# Learned estimates of DFT results for real and hypothetical materials (not calculations)

| Formula | Symmetry | Case | Method | Remark | Result |
|---|---|---|---|---|---|
| La5Bi4Co | Immm | (031) surface | ML-DFT-r2SCAN | - | work function Φ 3.4 eV |
| (SiO2)0.701(Al2O3)0.221(La2O3)0.078 glass | - | - | ML-r2SCAN+rVV10 | a learned potential made the glass | mass density (ρ) 3.1 g cm⁻³ |
| a-Al0.8Lu0.2O1.5 deposited on 4H-SiC | - | - | ML-r2SCAN with hybrid band edges | a learned potential made the glass; this method failed a lab check | conduction band discontinuity (Al0.8Lu0.2O1.5 minus 4H-SiC) 0.9 eV |
| Tb5O4(SeO3)2F3 | C2/m | fluorine interstitial migration, ion charge: -1, path: the easiest | ML-HSE06 on a learned potential's paths | - | migration energy 0.6 eV |